crystal; symmetry; method; formation energy [eV per atom]
La2BeNiS6; P1, No. 1; ML-r2SCAN+rVV10; -1.53
Ba4Al2Zn3GeSe8; P2, No. 3; ML-vdW-DF-cx; -1.27
Ca4ZnO5; C2, No. 5; ML-r²SCAN; -2.83
Ni2CuAu; R-3m, No. 166; ML-r²SCAN; 0.08
Ag3NO4; Cc, No. 9; ML-HSEsol; -0.24
TiGa2Sn2; C2/m, No. 12; ML-r²SCAN; -0.12
Ag4Bi3ScS8; R-3m, No. 166; ML-r²SCAN; -0.56
Y4Ni4In; C2/m, No. 12; ML-r²SCAN; -0.41